Machine-learning estimates (not first-principles results):

Compound, Space group, Functional, Remark, Estimated band gap Eg [eV]
(SF3)(BF4), P63mc, ML-HSE06, -, 7.79
SrZn2WN4, I-42m, ML-HSE06, -, 2.73
BaMoF₇, P2₁/m, ML-HSE06, -, 2.18
Y2Mn2Te5, Immm, ML-HSE06, -, 1.08
chantalite (CaAl₂SiO₄(OH)₄), -, ML-HSE06, -, 6.87
Nd₂Ta₂O₇Cl₂, C2/m, ML-HSE06, 4f levels left out, 4.62
Sr(OH)F, P-3m1, ML-HSE06+D3, -, 6.45
Y₄Sc₆Ga₃N₇, P-1, ML-HSE06, -, 0.00